Predictions of a model fitted to DFT.

Crystal & Space group & Case & Method & Remark & Result \\
\hline
cubic Na12MgTi3Sb2O18 & F-43m & - & ML-r²SCAN0 & - & optical dielectric constant 2.6 \\
trigonal BiMgMnAlTe2(11-20) surface & P3m1 & - & ML-r²SCAN+rVV10 & - & ionization energy 4.9 eV \\
trigonal SnV16S24 & P-31m & - & ML-DFT (r2SCAN) & - & estimated bandgap 0.0 eV \\
orthorhombic RbSi3As3 & Pnnm & - & ML-r²SCAN and r²SCAN+rVV10 & - & static k value 10 \\
PdTe2/O-terminated diamond(001) interface & - & - & ML-r²SCAN with HSE06 band edges & this method failed a lab check & Schottky barrier Φ_n 2.5 eV \\
tetragonal NaLaTa2O7 & I-4m2 & at 300 K & ML-r²SCAN+U & - & isotope-pure lattice thermal conductivity (LTC) 3.2 W/m-K \\
cubic Sr3CaSi4Ge & P4332 & - & ML-DFT (r2SCAN) & - & hole effective mass m_h* 1.2 m0 \\
hexagonal TaB2(0001) deposited on rhombohedral Ga2O3(0001) & - & - & ML-r²SCAN+rVV10 & this method failed a lab check & work of separation (WoS) 2.3 J/m2 \\
monoclinic Ba3Cd2Bi4 & C2/m & neutral V_Cd, Cd-rich & ML-r²SCAN+rVV10 & - & formation energy E_f 0.9 eV \\
a-SiO2/(Bi,W)O_x/a-HfO2 (Bi:W = 50:50 in the interlayer) & - & - & ML-DFT (r2SCAN) & a learned potential made the glass; this method failed a lab check; the HfO2 is largely crystalline & threshold-voltage change (ΔV_TH) -0.48 V \\
Al0.875Ga0.125As0.9375P0.0625–In0.5625Ga0.4375As0.375P0.625 heterointerface, (001) orientation, at the in-plane lattice constant of GaAs & - & - & ML-HSE06 + SOC & this method failed a lab check & conduction band step from Al0.875Ga0.125As0.9375P0.0625 to In0.5625Ga0.4375As0.375P0.625 -0.3 eV \\
rhombohedral LiB12 & R-3m & - & ML-r²SCAN+rVV10, quasi-harmonic to first order & - & mean linear thermal expansion coefficient at 300 K from r2SCAN 5 ppm/°C \\